{"compound": "Mn-Ir-Cu compound Mn3IrCu4", "space_group": "R-3m, rhombohedral", "method": "ML-r²SCAN", "formation energy [eV/atom]": -0.11}
{"compound": "sodium vanadium rhodium oxide (Na2VRhO4)", "space_group": "P2/m, monoclinic", "method": "ML-r²SCAN", "formation energy [eV/atom]": -1.90}
{"compound": "MgZn2Cd2Co6O16", "space_group": "P2_1/m, monoclinic", "method": "ML-r2SCAN+U", "formation energy [eV/atom]": -1.29}
{"compound": "lithium barium oxide (Li2BaO2)", "space_group": "P-1, triclinic", "method": "ML-HSEsol", "formation energy [eV/atom]": -2.15}
{"compound": "Sr3Ga8Al2Ge3P16", "space_group": "Pmn2_1, orthorhombic", "method": "ML-r²SCAN", "formation energy [eV/atom]": -0.59}
{"compound": "Rb31Ga(BAl4)2Br24Cl6", "space_group": "R3m, rhombohedral", "method": "ML-r2SCAN+rVV10", "formation energy [eV/atom]": -1.58}
{"compound": "NbTe4I", "space_group": "P-1, triclinic", "method": "ML-HSE", "formation energy [eV/atom]": -0.38}
{"compound": "Mg-Pd compound Mg8Pd", "space_group": "I4/mmm, tetragonal", "method": "ML-r²SCAN", "formation energy [eV/atom]": -0.13}
{"compound": "magnesium zinc tin telluride (Mg3Zn8SnTe12)", "space_group": "P1, triclinic", "method": "ML-HSEsol", "formation energy [eV/atom]": -0.62}
{"compound": "PdBiAs2", "space_group": "C2/m", "method": "ML-r²SCAN", "formation energy [eV/atom]": -0.17}
{"compound": "RbAcMo2O8", "space_group": "P-3m1", "method": "ML-r²SCAN", "formation energy [eV/atom]": -2.62}
{"compound": "scandium nickel germanide (ScNi6Ge6)", "space_group": "Immm, orthorhombic", "method": "ML-r²SCAN", "formation energy [eV/atom]": -0.34}
{"compound": "thulium nickel silicide (Tm4Ni3Si)", "space_group": "R-3m, rhombohedral", "method": "ML-HSE", "formation energy [eV/atom]": -0.55}
{"compound": "Cr-Pd compound CrPd3", "space_group": "Imm2, orthorhombic", "method": "ML-r²SCAN", "formation energy [eV/atom]": -0.13}
{"compound": "Ca-Cd-In-Bi compound Ca10Cd6In4Bi15", "space_group": "C2/m, monoclinic", "method": "ML-r2SCAN+rVV10", "formation energy [eV/atom]": -0.58}
{"compound": "ZrRu", "space_group": "Fm-3m", "method": "ML-r²SCAN", "formation energy [eV/atom]": -0.68}